ML-DFT (r2SCAN) predicts that the (101) surface of EuMn2As2 (I4/mmm) has an E_vac − EF of 4.06 eV.

ML-r2SCAN with HSE06's shift gives amorphous (ZnO)₀.₄₅₃(In₂O₃)₀.₁₆₃(SnO₂)₀.₂₀₉(WO₃)₀.₁₇₄ (remark: a learned potential made the glass; this method failed a lab check) a predicted Tauc band gap of 3.11 eV.